formula	symmetry	system	theory	remark	(+/0) level relative to the valence band maximum [eV]
SrLaAuTe3	Cmcm	Zr on La's site	ML-HSE06	further charges may be stable	0.98
PuO2(SO4)	C2/m	interstitial O	ML-r2SCAN with HSE06 band edges	further charges may be stable	1.31
triclinic C7H7NO6Sr	P-1	oxygen monovacancy	ML-DD-RSH-CAM	further charges may be stable	2.85
SrS3	P-421m	P on S's site	ML-DD-RSH-CAM	further charges may be stable	0.78
monoclinic ordered Cd0.4Zn0.6Se0.6S0.4	P21	zinc-on-sulfur antisite	ML-HSE06	further charges may be stable	1.60
orthorhombic silver titanate (Ag2TiO3)	P212121	silver self-interstitial	ML-HSE06	further charges may be stable	2.15
MgCrTeO6	P21212	Cr vacancy	ML-r2SCAN+rVV10 with HSE06 band edges	further charges may be stable	1.22
orthorhombic lead gallium oxide (PbGa2O4)	Pnma	oxygen self-interstitial	ML-HSE06	further charges may be stable	0.68